However they are worded, all statements below give machine-learned estimates of the named method's results, not calculations or measurements. Some random noise has been added.

Checked the ML-predicted HSE06 defect-defect binding energy for a pair of adjacent defects in La2O3 comprising Re on the La sublattice and Be occupying one La site (remark: all defects neutral) and got 1.28 eV.
Density functional theory with ML-predicted r2SCAN puts the impurity-modified work of separation for FeSi-type CoSi(001) covered first with 7.8 N atoms per square nanometre and then with TiN(001) (remark: not checked against measurements) at about 1.3 J/m2.
For the energy of segregation (dopant at the optimal interface site minus dopant in the semiconductor) for Pt at an interstitial site sitting between the NiGa (CsCl type) film and the Ge(001) surface (remark: an idealized interface), the ML-predicted r2SCAN value is -2.1 eV.
Within ML-predicted HSE06, the neutral-interstitial binding energy for vanadium at an interstitial site held at a vacant site bordered by two Bi in substitutional positions in germanium comes to about 1.8 eV.
The entry for Al3Sc(111) deposited over F at a dose of 9.2e14 cm^-2 on rhombohedral oxyfluoride-type YOF(0001) (remark: this method failed a lab check: a work of adhesion's change between two substrates) records the ML-predicted r2SCAN+rVV10 impurity-modified work of separation as 0.8 J/m².
With ML-predicted HSE06, the neutral-state binding energy for one Pt atom in place of a host Si atom as a nearest neighbour of the Au_Ge substitutional defect in SiGe, ordered as zinc blende (the real alloy is random) is 0.42 eV.
For the film-substrate work of separation (including relaxation, with the impurity remaining on the surface where it is more stable) of an interface holding C impurities at 4.8e14 cm⁻² between RuAl(110) and W-ended tungsten carbide-type WC(0001) (remark: not checked against measurements), ML-predicted r2SCAN yields 4.5 J/m2.
We report the ML-predicted r2SCAN dopant segregation energy (best interface site relative to the semiconductor interior, negative if the interface is preferred) for a single Cl interstitial at the interface of Si(111) with an overlayer of Zn (remark: an idealized interface) as -3.4 eV.
ML-predicted HSE06 | the Zr monovacancy in the first coordination shell of substitutional Cr on the Zr site in zircon, ZrSiO4 | defect-pair binding energy (all species neutral, positive for attraction) | 2.2 eV
The entry for the Be_Si substitutional defect at the boundary between SiGe(110) and a film of Ni2Si (remark: an idealized interface) records the ML-predicted r2SCAN segregation energy (best interface site versus semiconductor bulk, negative values favour pile-up) as about -1.55 eV.
Turning to one Ag atom in place of a host Si atom immediately neighbouring substitutional Au on the Ge site in SiGe, ordered as zinc blende (the real alloy is random) (remark: all defects neutral), the ML-predicted HSE06 binding energy amounts to 0.8 eV.
Here the pair stabilization energy (energy saved by combining two neutral defects into a neutral complex) for a pair of adjacent defects in SiGe comprising an extra C atom between lattice sites and a single O interstitial is given by ML-predicted HSE06 as 0.62 eV.
With the ML-predicted r2SCAN functional, the segregation energy (negative when the best interface site is more stable than a site inside the semiconductor) for a single F interstitial at the Ge(001) face beneath a layer of Gd3Si5 (remark: an idealized interface) works out to -2.6 eV.
Entry for Te on the Si sublattice placed at the NiSb-on-Si(001) interface (remark: an idealized interface): ML-predicted r2SCAN interface segregation energy (lowest-energy interface site minus semiconductor bulk site) = -2.5 eV.
The value we adopt for the ML-predicted r2SCAN segregation energy per atom (most stable interface position minus a position inside the semiconductor) of substitutional Mg sitting between the Pt3Si film and the SiGe(110) surface (remark: an idealized interface) is -2.2 eV.
For Al at a site normally held by Si at the buried interface of Cu-covered SiGe(110) (remark: an idealized interface), the interfacial segregation energy expected from ML-predicted r2SCAN is -0.56 eV.
